Estimates, from a fitted model

For each compound: ML-estimated bulk modulus [GPa]; ML-estimated melting temperature [K]; ML-estimated Hill shear modulus [gigapascals]; ML-estimated total thermal conductivity [W/(m K)]; ML-estimated formation enthalpy [eV/atom]
Li$_{2.95}$Ag$_{0.05}$BO$_3$, 65 1171 39 3.48 -2.45
AlCF2, 51 1089 55 10.7 -2.31
MgAsSe3, 31.9 902 18 1.87 -0.63
Na$_{0.3}$Ag$_{0.7}$F, 56 740 14 0.99 -1.62
FeMoHSO7, 38.9 862 23 1.99 -1.61
SrIn5Ir, 65 1211 34 33.2 -0.40
Mn$_3$Se$_{0.8}$S$_{0.2}$ (No. 82), 81 1337 42 2.29 -0.33
B$_6$Lu, 174 2598 80 42.4 -0.41
AlAs$_{12}$Ru$_4$ (No. 204), 135 1405 71 4.12 -0.36
Ni0.96Co0.04Te (R3m), 76 1216 34 14.0 -0.26
Sr3Fe1.3Co0.7O6, 125 1747 55 2.58 -2.50
HfB$_{1.7}$Cr$_{0.3}$O$_5$, 155 1846 78 5.3 -3.06
Sc2P, 93 2180 57 11.6 -1.23
DySe, 84 2468 36 20.8 -2.08
GdNi3C, 148 1546 61 10.9 -0.37
In$_2$SnTe$_4$, 25.8 898 15 0.65 -0.36